Compound & Space group & Case & Theory & Remark & Result \\
\hline
CaHBr bilayer & - & - & ML-r²SCAN+rVV10 & this method failed a lab check & W$_{sep}$ 0.278 J/m2 \\
AgMg(110) on TiO2(100) (rutile structure) & - & - & ML-r²SCAN+rVV10 with HSE06 band edges & - & n-type barrier height 0.32 eV \\
Ge$_{2}$Te$_{3}$ & C2 & - & ML-DFT-r2SCAN & - & ε$_{∞}$ (r2SCAN) 9.6 \\
RuVSbO6 & P2/m & - & ML-r²SCAN+U and HSE06 & - & electronic contribution to the dielectric constant 7.00 \\
CsGeNbS5 & P-1 & (10-1) facet, from the bulk band edges & ML-DFT-HSE06 & - & ionization potential 5.88 eV \\
Hf$_{0.36}$Al$_{0.34}$Ge$_{0.3}$O$_{x}$ glass & - & - & ML-DFT-r2SCAN & a learned potential made the glass & DC dielectric constant 11.9 \\
Lu$_{3}$Pb in contact with amorphous Al$_{2}$O$_{3}$ & - & - & ML-DFT-r2SCAN & a learned potential made the glass; this method failed a lab check & EWF 3.38 eV \\
junction between Pb$_{0.5}$Ba$_{0.5}$ZrO$_{3}$ and LaScO$_{3}$, (001) orientation, at the in-plane lattice constant of BaZr$_{0.75}$Ti$_{0.25}$O$_{3}$ & - & - & an ML model of a dielectric-dependent hybrid + spin-orbit coupling & this method failed a lab check & ΔE$_{c}$ (LaScO$_{3}$ relative to Ba$_{0.5}$Pb$_{0.5}$ZrO$_{3}$) 1.30 eV \\
SrNdMg2In2 & P-3m1 & - & ML-DFT-r2SCAN & - & ΔH$_{f}$ -0.43 eV atom⁻¹ \\
junction between Ga$_{0.5625}$Al$_{0.4375}$As and AlSb$_{0.1875}$P$_{0.8125}$, (001) orientation, at the in-plane lattice constant of Zn$_{0.6875}$Cd$_{0.3125}$S & - & - & ML-HSE06 + spin-orbit coupling & this method failed a lab check & ΔE$_{c}$ (AlP$_{0.8125}$Sb$_{0.1875}$ relative to Al$_{0.4375}$Ga$_{0.5625}$As) -0.55 eV \\
TlAgHg$_{2}$Cl$_{6}$ & R$\bar{3}$ & - & ML-r²SCAN+rVV10 & - & estimated E$_{gap}$ 1.94 eV \\
NaSc(GaH4)4 & Cmcm & - & ML-DFT-r2SCAN & - & electron effective mass m* 1.63 m₀ \\
SnGa$_{2}$SeS$_{3}$ & P1 & - & ML-DFT-r2SCAN & - & electron effective mass m* 0.61 m₀ \\
amorphous Ba58Y42 oxide & - & - & ML-DFT-r2SCAN & a learned potential made the glass & DC dielectric constant 17.1 \\
ScNbZn$_{4}$Cu$_{2}$Pd$_{2}$ & Cmm2 & - & ML-DFT-r2SCAN & - & unscreened plasma frequency 3.61 eV \\
AgSi$_{4}$ & Ccce & - & ML-DFT-r2SCAN & - & ΔH$_{f}$ 0.15 eV atom⁻¹ \\